A fitted model's guesses for real and hypothetical materials

TaN(101̄1) (P6̄m2)/LiF(100) | ML-r²SCAN+rVV10 (remark: this method failed a lab check) | work of separation: 0.91 J/m²
Mg₃Ta₂O₈ [#15] | ML-HSE | predicted band gap: 6.25 eV
CaZnS2 [P-4m2], neutral Zn vacancy, Zn-rich | ML-r²SCAN | formation energy: 4.04 eV
V₂WCr [#225] | ML-HSE | predicted band gap: 0.00 eV
Ba₄CdCu₂Cr₄F₂₈ [#5] | ML-r²SCAN+U | bulk modulus: 54 GPa
a-Y₀.₈Hf₀.₂O₁.₆/4H-SiC stack | ML-r²SCAN with hybrid band edges (remark: a learned potential made the glass; this method failed a lab check) | electron barrier: 0.10 eV
Na3InSb2 [Ibam], (110) surface | ML-r²SCAN | surface energy: 0.30 J/m²
Zr [P63/mmc], dilute Ga solute | ML-r²SCAN | heat of solution from its element: -0.88 eV